BrGaO (#129) by ML-HSE06 => predicted band gap including spin-orbit coupling 3.83 eV
O₇Pb₂Sc₂ (#12) by ML-r2SCAN => sub-bandgap reflectance 0.138
film of hexagonal Nb₂AlC (0001) on hexagonal Cd (0001) by ML-r²SCAN+rVV10 => minimum atom–atom distance between film and substrate 2.86 Å
La₃Mn₈Sr (#160) by ML-r2SCAN => lightness (L*) 79.1
Zr3TiO8 (P1) by ML-r2SCAN => highest polar LO phonon frequency 818 1/cm
Be₃Cd₄S₈Zn(111) (#81) by ML-r²SCAN+rVV10 => energy of occupied surface states above the valence band maximum 0.487 eV
Rh8In4Ga (Pmm2) by ML-r2SCAN => fraction of daylight transmitted by a 10-nm-thick film 22.9 %
Li₃Mg₁₄Mn₂₁Pt₂ (#2) by ML-r2SCAN => average interband contribution to Im(ε) in the 800–2500 nm range 48.1
Al₃Br₁₂Nd (#152) by ML-r²SCAN with spin–orbit coupling => linear spin-splitting coefficient for holes 0.1219 eV Å
HfSbSn₆ (#123) by ML-r2SCAN => Im ε_inter at ħω = 0.75 eV 93
KNi(CO3)F (P-6m2) by ML-r²SCAN shifted to the HSE06 gap => refractive index n_c at 589 nm 1.55
V3ZrSe8 (Pm) by ML-r²SCAN+rVV10 => P(E_F) 55 %